Surrogate-model predictions

{"compound": "monoclinic HfO2", "space_group": "P21/c", "system": "substitutional Nb on the Hf site as a nearest neighbour of F at a site normally held by O", "method": "ML-predicted HSE06", "binding energy associated with F_O(+1) + Nb_Hf(+1) → F_O–Nb_Hf(+2) [eV]": -0.31}
{"compound": "bixbyite Sc2O3", "system": "complex of La occupying one Sc site and Ca at a site normally held by Sc at nearest-neighbour separation", "method": "estimated HSE06", "binding energy in the neutral charge state [eV]": 0.22}
{"compound": "zinc-blende SiGe", "system": "nearest-neighbor pair of germanium at a silicon site and boron replacing a silicon atom, an ordered alloy", "method": "ML-estimated HSE06", "binding energy evaluated at mid-gap [eV]": 0.03}
{"compound": "ZrO2", "space_group": "P42/nmc", "system": "interstitial Mg diffusion, tetragonal, charge +2", "method": "ML-predicted HSE06", "energy barrier for diffusion (excluding formation) [eV]": 2.11}
{"compound": "HfZrO4", "space_group": "Pc", "system": "substitutional Be on the Hf sublattice paired with Na in place of one Zr atom, an ordered alloy", "method": "surrogate HSE06", "complex binding energy with E_F at the host's own trapped hole's level [eV]": 1.48}
{"compound": "wurtzite AlN", "system": "Y substituting for Al adjacent to one S atom in place of a host N atom", "method": "ML-estimated HSE06", "remark": "shallow levels aren't counted", "E(+1/0) − E_VBM [eV]": 5.04}
{"compound": "ZrSiO4", "space_group": "I41/amd", "system": "interstitial Te diffusion, zircon-type, charge 0", "method": "estimated r2SCAN", "migration energy [eV]": 0.25}
{"compound": "fluorite CaF2", "system": "As at a F site paired with C at a F site", "method": "estimated HSE06", "association energy for As_F(+3) + C_F(+5) → As_F–C_F(+8) [eV]": -1.58}
{"compound": "zinc-blende silicon carbide", "system": "vanadium atom occupying a Si lattice site neighboring a S atom occupying a C lattice site", "method": "ML-predicted HSE06", "remark": "shallow levels aren't counted", "transition level ε(2+/3+) measured down from the CBM [eV]": 2.07}
{"compound": "rutile GeO2", "space_group": "P42/mnm", "system": "nearest-neighbor pair of Mg in place of one Ge atom and Al at a Ge site", "method": "ML-HSE06", "binding energy when E_F lies at the valence band's top [eV]": 0.8}
{"compound": "sinoite (Si2N2O)", "system": "complex of a vacancy on the Si sublattice and the H_i defect at nearest-neighbour separation", "method": "ML-predicted HSE06", "binding energy (positive if they attract) (v_Si(-2) + H_i(+1) → v_Si–H_i(-1)) [eV]": 3.95}
{"compound": "bixbyite In2O3", "space_group": "Ia-3", "system": "Al_In-Be_In pair", "method": "surrogate HSE06", "neutral binding energy [eV]": 0.15}
{"compound": "cubic CdTe", "system": "complex of an I_Te substitution and a Cu_i interstitial", "method": "estimated HSE06", "remark": "shallow levels aren't counted", "+2/0 level, VBM-referenced [eV]": 1.42}
{"compound": "zinc-blende ZnS", "system": "C_Zn-V_Zn complex", "method": "estimated HSE06", "remark": "shallow levels aren't counted", "transition level above valence band (+2/0) [eV]": 0.32}
{"compound": "zinc-blende ZnSe", "system": "In on the Zn site paired with substitutional Sc on the Zn sublattice", "method": "estimated HSE06", "remark": "shallow levels aren't counted", "+1/0 thermodynamic level (from VBM) [eV]": 2.41}
{"compound": "bulk 2H-MoS2", "system": "C_S-Mn_Mo pair", "method": "ML-HSE06", "binding energy at E_F = the valence band's top [eV]": 0.26}